Machine-learning estimates, not calculations

Q: What does surrogate r²SCAN+rVV10 give for Zn(0001) on B-ended Mo2B(001) (CuAl2 structure) (remark: this method has passed no lab check, and failed one on pairs that react)?
A: The work of separation is 2.32 J/m².